Wherever a method is named below, the value is a machine-learned estimate of what it would give, not a calculation or measurement. Some random noise has been added.

ML-predicted r2SCAN meta-GGA segregation energy (final minus initial energy as the dopant leaves the semiconductor interior for the best interface site) for an interstitial C atom at the buried interface of Pd-covered Si (001) (remark: an idealized interface): -2.14 eV.
We report the ML-predicted r2SCAN meta-GGA work of separation (relaxed, with the impurity staying on whichever surface gives the lower energy) for the La (111)/Hf-terminated HfB2 (0001) junction incorporating 9.2e14 atoms/cm² of Si (remark: not checked against measurements) as 3.20 J m-2.
If ML-predicted HSE06 hybrid DFT is used for a C–Sr defect pair (C_i–Sr_Ca) in CaF2 (Fm-3m), the resulting association energy (isolated defects minus complex) for neutral defects is 0.6 eV.
Method: ML-predicted r2SCAN meta-GGA; property: segregation energy per dopant atom; structure: one Ga atom in place of a host Si atom at the buried interface of ZrW2-covered Si (001) (remark: an idealized interface); value: -1.5 eV.
The short answer is that the ML-predicted r2SCAN+rVV10 relaxed film-substrate work of separation for Pt (001)/LiNbO3 (11-20) with Zr at an areal density of 13.5 nm^-2 between film and substrate (remark: this method failed a lab check: a work of adhesion's change between two substrates) is 4.0 J m-2.
We report the ML-predicted HSE06 hybrid DFT interstitial detachment energy (cost of moving the added interstitial far from the cluster, all species neutral) for Ag at an interstitial site trapped by a cluster of three P substituted next to a vacancy in diamond-cubic Ge (Fd-3m) as 4.0 eV.
The relaxed separation work (lower of the values for leaving the impurity on the film or on the substrate) that ML-predicted r2SCAN+rVV10 assigns to the Ta (110)/β-gallia-structured Al2O3 (100) junction incorporating S at a coverage of 0.56 ML (remark: this method failed a lab check: a work of adhesion's change between two substrates) is about 0.3 J m-2.
The ML-predicted r2SCAN meta-GGA prediction for the dopant segregation energy of Ta3Au on Si (110) with interstitial Sc at the interface (remark: an idealized interface) is -3.9 eV.
The ML-predicted r2SCAN meta-GGA functional places the interfacial dopant segregation energy for substitutional As on the Si site at the buried interface of Be-covered SiGe (001) (remark: an idealized interface) at -0.9 eV.
The ML-predicted r2SCAN meta-GGA functional places the interface segregation energy (referenced to the dopant inside the semiconductor, negative if the best interface site attracts it) for the VGe2 (CrSi2 type)/Si (110) heterointerface hosting the Mn interstitial (remark: an idealized interface) at -1.95 eV.
Note that the ML-predicted r2SCAN meta-GGA relaxed adhesion energy (work per area to split the interface, minimized over which surface keeps the impurity) for the Au (111)/LaGaO3 (010) interface with 2/3 ML of P (remark: not checked against measurements) is 0.5 J m-2.
For the B-on-Si substitution at the boundary between Si (111) and a film of Y (hcp) (remark: an idealized interface), the interface segregation energy expected from ML-predicted r2SCAN meta-GGA is -1.13 eV.
Based on ML-predicted r2SCAN+rVV10, the relaxed work of separation (cost per unit area of detaching the film, with the impurity on the more favourable face) for the Ni (001)/SrF2 (111) interface after the addition of S at a coverage of 0.75 ML (remark: this method failed a lab check: a work of adhesion's change between two substrates) is estimated at about 0.48 J m-2.
The entry for a pair made of Pt at an interstitial site and Cl at an interstitial site in cubic SZn records the ML-predicted HSE06 hybrid DFT binding energy of the complex (neutral pair from neutral constituents, positive if bound) as about 2.83 eV.
